Surrogate-model predictions

{"compound": "film of Ti₃O(101̄0) on Nb₅Se₄(100)", "method": "surrogate r2SCAN+rVV10", "separation work [J m-2]": 2.1}